{"formula": "Si1−xGex (x = 0.90625)/Hg0.0625Zn0.9375Se0.875Te0.125 interface on a (001) GaAs substrate", "xc": "ML-HSE06+SOC", "remark": "this method failed a lab check", "CBO (Hg0.0625Zn0.9375Se0.875Te0.125 − Si0.09375Ge0.90625) [eV]": -0.02}
{"formula": "HgxCd1−xSe (x = 0.5625)/GaSb interface on a (001) GaSb substrate", "xc": "ML-HSE06+SOC", "remark": "this method failed a lab check", "CBO (GaSb − Hg0.5625Cd0.4375Se) [eV]": 1.09}
{"formula": "AlxGa1−xAs (x = 0.625)/AlAs interface on a (001) In0.375Al0.625As substrate", "xc": "ML-HSE06+SOC", "remark": "this method failed a lab check", "CBO (AlAs − Al0.625Ga0.375As) [eV]": -0.16}
{"formula": "Si0.9375Ge0.03125Sn0.03125/Si0.46875Ge0.40625Sn0.125 on Si0.5Ge0.5(110)", "xc": "ML-HSE06+SOC", "remark": "this method failed a lab check", "CBO (Si0.46875Ge0.40625Sn0.125 − Si0.9375Ge0.03125Sn0.03125) [eV]": 0.07}
{"formula": "MgS/In0.0625Al0.9375As0.5P0.5 interface on a (001) In0.8125Al0.1875P substrate", "xc": "ML-HSE06+SOC", "remark": "this method failed a lab check", "CBO (In0.0625Al0.9375As0.5P0.5 − MgS) [eV]": -0.56}
{"formula": "HgxCd1−xS (x = 0.1875)/In0.8125Al0.0625Ga0.125As0.5P0.5 interface on a (001) ZnTe substrate", "xc": "ML-HSE06+SOC", "remark": "this method failed a lab check", "CBO (In0.8125Al0.0625Ga0.125As0.5P0.5 − Hg0.1875Cd0.8125S) [eV]": 0.14}
{"formula": "InxGa1−xAs (x = 0.3125)/In0.125Al0.0625Ga0.8125As0.5Sb0.5 interface on a (001) GaP substrate", "xc": "ML-HSE06+SOC", "remark": "this method failed a lab check", "CBO (In0.125Al0.0625Ga0.8125As0.5Sb0.5 − In0.3125Ga0.6875As) [eV]": 0.12}
{"formula": "AlxGa1−xN (x = 0.4375)/InxAl1−xN (x = 0.25) interface on a (0001) GaN substrate", "xc": "ML-HSE06+SOC", "remark": "this method failed a lab check", "CBO (In0.25Al0.75N − Al0.4375Ga0.5625N) [eV]": -0.45}
{"formula": "InAs0.125P0.75Sb0.125/Zn0.375Cd0.625Se0.9375Te0.0625 interface on a (001) InP substrate", "xc": "ML-HSE06+SOC", "remark": "this method failed a lab check", "CBO (Zn0.375Cd0.625Se0.9375Te0.0625 − InAs0.125P0.75Sb0.125) [eV]": 0.04}
{"formula": "AlxGa1−xSb (x = 0.9375)/GaAs1−xSbx (x = 0.1875) interface on a (110) InAs substrate", "xc": "ML-HSE06+SOC", "remark": "this method failed a lab check", "CBO (GaAs0.8125Sb0.1875 − Al0.9375Ga0.0625Sb) [eV]": -1.21}
{"formula": "ZnxCd1−xSe (x = 0.5625)/AlAs0.125P0.4375Sb0.4375 interface on a (001) In0.1875Al0.8125As0.0625P0.9375 substrate", "xc": "ML-HSE06+SOC", "remark": "this method failed a lab check", "CBO (AlAs0.125P0.4375Sb0.4375 − Zn0.5625Cd0.4375Se) [eV]": 0.22}
{"formula": "AlAs0.75P0.25/Hg0.0625Cd0.8125Mg0.125S0.8125Se0.1875 on GaAs(001)", "xc": "ML-HSE06+SOC", "remark": "this method failed a lab check", "CBO (Hg0.0625Cd0.8125Mg0.125S0.8125Se0.1875 − AlAs0.75P0.25) [eV]": -0.75}
{"formula": "InAs0.1875P0.8125/In0.3125Ga0.6875P on In0.625Al0.375As(110)", "xc": "ML-HSE06+SOC", "remark": "this method failed a lab check", "CBO (In0.3125Ga0.6875P − InAs0.1875P0.8125) [eV]": 0.02}
{"formula": "Al0.3125Ga0.6875As0.5P0.5/GaAs1−xSbx (x = 0.1875) interface on a (001) GaAs substrate", "xc": "ML-HSE06+SOC", "remark": "this method failed a lab check", "CBO (GaAs0.8125Sb0.1875 − Al0.3125Ga0.6875As0.5P0.5) [eV]": -0.21}
{"formula": "InP/AlxGa1−xAs (x = 0.125) interface on a (001) InP substrate", "xc": "ML-HSE06+SOC", "remark": "this method failed a lab check", "CBO (Al0.125Ga0.875As − InP) [eV]": 0.00}
{"formula": "In0.25Ga0.75As0.1875Sb0.8125/In0.75Al0.25As0.5625Sb0.4375 on GaAs(001)", "xc": "ML-HSE06+SOC", "remark": "this method failed a lab check", "CBO (In0.75Al0.25As0.5625Sb0.4375 − In0.25Ga0.75As0.1875Sb0.8125) [eV]": -0.20}
{"formula": "ZnxCd1−xSe (x = 0.375)/AlAs interface on a (110) In0.875Ga0.125As substrate", "xc": "ML-HSE06+SOC", "remark": "this method failed a lab check", "CBO (AlAs − Zn0.375Cd0.625Se) [eV]": 0.65}
{"formula": "In0.25Ga0.75As0.125Sb0.875/InAs1−xSbx (x = 0.125) interface on a (001) InAs substrate", "xc": "ML-HSE06+SOC", "remark": "this method failed a lab check", "CBO (InAs0.875Sb0.125 − In0.25Ga0.75As0.125Sb0.875) [eV]": -0.67}
{"formula": "In0.1875Al0.5625Ga0.25Sb/In0.125Al0.6875Ga0.1875As0.4375Sb0.5625 interface on a (110) GaSb substrate", "xc": "ML-HSE06+SOC", "remark": "this method failed a lab check", "CBO (In0.125Al0.6875Ga0.1875As0.4375Sb0.5625 − In0.1875Al0.5625Ga0.25Sb) [eV]": -0.25}
{"formula": "In0.5Ga0.5As0.25P0.75/In0.75Al0.1875Ga0.0625P on InP(001)", "xc": "ML-HSE06+SOC", "remark": "this method failed a lab check", "CBO (In0.75Al0.1875Ga0.0625P − In0.5Ga0.5As0.25P0.75) [eV]": 0.18}
{"formula": "Al0.375Ga0.625As/AlAs on Ge(110)", "xc": "ML-HSE06+SOC", "remark": "this method failed a lab check", "CBO (AlAs − Al0.375Ga0.625As) [eV]": -0.22}
{"formula": "In0.4375Al0.5625As0.4375Sb0.5625/ZnTe interface on a (001) GaSb substrate", "xc": "ML-HSE06+SOC", "remark": "this method failed a lab check", "CBO (ZnTe − In0.4375Al0.5625As0.4375Sb0.5625) [eV]": 0.54}
{"formula": "GaP/AlAs1−xSbx (x = 0.5) interface on a (001) AlAs0.4375P0.5625 substrate", "xc": "ML-HSE06+SOC", "remark": "this method failed a lab check", "CBO (AlAs0.5Sb0.5 − GaP) [eV]": -0.30}
{"formula": "InxAl1−xN (x = 0.125)/AlxGa1−xN (x = 0.375) interface on a (0001) GaN substrate", "xc": "ML-HSE06+SOC", "remark": "this method failed a lab check", "CBO (Al0.375Ga0.625N − In0.125Al0.875N) [eV]": -0.21}
{"formula": "Al0.6875Ga0.3125As0.5Sb0.5/Hg0.1875Cd0.1875Mg0.625S0.9375Te0.0625 interface on a (001) MgS0.75Te0.25 substrate", "xc": "ML-HSE06+SOC", "remark": "this method failed a lab check", "CBO (Hg0.1875Cd0.1875Mg0.625S0.9375Te0.0625 − Al0.6875Ga0.3125As0.5Sb0.5) [eV]": -0.75}
{"formula": "InAs1−xPx (x = 0.75)/InP1−xSbx (x = 0.3125) interface on a (001) GaAs substrate", "xc": "ML-HSE06+SOC", "remark": "this method failed a lab check", "CBO (InP0.6875Sb0.3125 − InAs0.25P0.75) [eV]": 0.02}
{"formula": "InxAl1−xSb (x = 0.0625)/In0.9375Ga0.0625As0.625P0.375 interface on a (001) GaSb substrate", "xc": "ML-HSE06+SOC", "remark": "this method failed a lab check", "CBO (In0.9375Ga0.0625As0.625P0.375 − In0.0625Al0.9375Sb) [eV]": -1.24}
{"formula": "AlAs1−xSbx (x = 0.5625)/In0.25Al0.75As0.5625Sb0.4375 interface on a (001) InP substrate", "xc": "ML-HSE06+SOC", "remark": "this method failed a lab check", "CBO (In0.25Al0.75As0.5625Sb0.4375 − AlAs0.4375Sb0.5625) [eV]": 0.08}
{"formula": "InAs1−xPx (x = 0.6875)/CdS interface on a (001) CdSe0.5Te0.5 substrate", "xc": "ML-HSE06+SOC", "remark": "this method failed a lab check", "CBO (CdS − InAs0.3125P0.6875) [eV]": 0.17}
{"formula": "In0.8125Al0.1875As/In0.6875Al0.3125As0.75Sb0.25 on InP(001)", "xc": "ML-HSE06+SOC", "remark": "this method failed a lab check", "CBO (In0.6875Al0.3125As0.75Sb0.25 − In0.8125Al0.1875As) [eV]": 0.24}
{"formula": "AlxGa1−xAs (x = 0.4375)/AlxGa1−xAs (x = 0.8125) interface on a (110) In0.375Al0.625As0.375P0.625 substrate", "xc": "ML-HSE06+SOC", "remark": "this method failed a lab check", "CBO (Al0.8125Ga0.1875As − Al0.4375Ga0.5625As) [eV]": -0.08}
{"formula": "AlAs/In0.125Al0.125Ga0.75As interface on a (001) GaAs substrate", "xc": "ML-HSE06+SOC", "remark": "this method failed a lab check", "CBO (In0.125Al0.125Ga0.75As − AlAs) [eV]": -0.12}